Machine-learned estimates follow: all values approximate what the named method would give, and none is a calculation or measurement. Some random noise has been added.

Next is substitutional Sb at the plane of contact between V3Ge and SiGe(001) (remark: an idealized interface), where ML-predicted r2SCAN puts the segregation energy (best interface site versus semiconductor bulk, negative values favour pile-up) at -1.6 eV.
Density functional theory with ML-predicted HSE06 puts the interstitial binding energy (relative to the existing neutral cluster and a distant neutral interstitial, positive if bound) for B at an interstitial site held at a vacant site bordered by four Sn in substitutional positions in germanium (Ge) at 4.7 eV.
We report the ML-predicted r²SCAN+rVV10 work of separation (relaxed, with the impurity staying on whichever surface gives the lower energy) for the Co(0001)/X2 oxyorthosilicate-type Y2SiO5(001) boundary decorated with 0.53 ML of Cl (remark: this method failed a lab check: a work of adhesion's change between two substrates) as about 0.5 J/m².
The value we adopt for the ML-predicted r2SCAN dopant segregation energy (best interface site relative to the semiconductor interior, negative if the interface is preferred) of an interface between WGe2 and Si(110) containing the Zn interstitial (remark: an idealized interface) is about -2.1 eV.
The predicted binding energy Eb for neutral defects (> 0 is attractive) for the (Sb_{Ge}–Hf_{Si}) defect complex in zinc-blende Si0.5Ge0.5 (alloy in an ordered configuration), using ML-predicted HSE06, is about 0.9 eV.
ML-predicted r2SCAN segregation energy per atom (most stable interface position minus a position inside the semiconductor) for a substitutional Ga atom at the interface of Si(001) with an overlayer of Nb3Ge (A15) (remark: an idealized interface): about -1.03 eV.
Density functional theory with ML-predicted r²SCAN+rVV10 puts the relaxed work of adhesion for the CuPd(110)/tugarinovite-type WO2(100) interface with H at 1/4 monolayer coverage (remark: this method has passed no lab check, and failed one on pairs that react) at about 1.39 J/m².
Question: For the Li(110)/Nb-terminated aluminium diboride-type NbB2(0001) interface after the addition of 7.2e14 atoms/cm² of H (remark: this method has passed no lab check, and failed one on pairs that react), what is the work of separation (relaxed separated slabs minus the joined interface, per unit area, with the impurity on its preferred side) in ML-predicted r²SCAN+rVV10? Answer: 2.2 J/m².
The ML-predicted HSE06 number for the binding energy (positive if they attract) (between neutral defects) of a nearest-neighbor Ti_{i}–Nb_{Ge} pair in α-germanium is 1.6 eV.
Checked the ML-predicted r2SCAN segregation energy per dopant atom for S at a site normally held by Si at the interface of Si(110) with an overlayer of Ir (remark: an idealized interface) and got -2.01 eV.
If ML-predicted r2SCAN is used for one N atom in an interstitial position at the interface that SiGe(001) forms with CoSi (remark: an idealized interface), the resulting segregation energy per atom (most stable interface position minus a position inside the semiconductor) is -2.22 eV.
Result for an interstitial Cr atom trapped by the S4V cluster in diamond-cubic germanium, ML-predicted HSE06 level, trapping energy (energy released when the neutral cluster binds one more neutral interstitial): 1.7 eV.
